# ML estimates for known or invented materials (not calculations)

ML-hybrid DFT (HSE06) run on Ag3BO3 (R-3c), Ca on Ag's site (remark: further charges may be stable) finished: donor level (1+/0) above E_v = 2.08 eV